| compound | method | interfacial energy σ [J/m^2] |
|---|---|---|
| scandium trialuminide/AlGaN₂(101̄0) interface | ML-r2SCAN | 0.51 |
| ytterbium/AlGaN₂(0001̄) interface | ML-r2SCAN | 0.05 |
| osmium/O-terminated diamond(111) interface | ML-r2SCAN | -0.10 |
| LaGa₂/silicon(001) interface, with Pt segregation | ML-r2SCAN | 0.16 |
| Hf₂Ni/silicon(110) interface | ML-r2SCAN | -0.18 |
| nickel monosilicide/F-terminated diamond(110) interface | ML-r2SCAN | -2.97 |
| LaPt₅/InGaP₂(001) interface | ML-r2SCAN | 0.09 |
| chromium diboride/InAlAs₂(001) interface | ML-r2SCAN | 1.82 |
| TiRh3 on Si(001), with segregated Er | ML-r2SCAN | -1.20 |
| Sc5Si3 on InGaAs2(001) | ML-r2SCAN | -0.62 |
| platinum silicide/gallium nitride (0001̄) interface | ML-r2SCAN | 1.09 |
| thallium/gallium nitride (0001̄) interface | ML-r2SCAN | 1.64 |
| NiBi₂/germanium(110) interface | ML-r2SCAN | 0.45 |
| Ni₄B₃/diamond(001) interface | ML-r2SCAN | 3.80 |
| C₄₉-TiSi₂/aluminum nitride (0001) interface | ML-r2SCAN | 2.02 |
| VPd3 on ZnO(10-10) | ML-r2SCAN | 0.94 |